A fitted model's guesses.

| crystal | space group | theory | vt [km s⁻¹] |
|---|---|---|---|
| Os-Pt-Ga compound OsPt₃Ga₄ | P4/mmm | ML-r2SCAN | 1.69 |
| yttrium cobalt oxide (Y₂Co₅O₄) | Fmmm | ML-r2SCAN | 2.76 |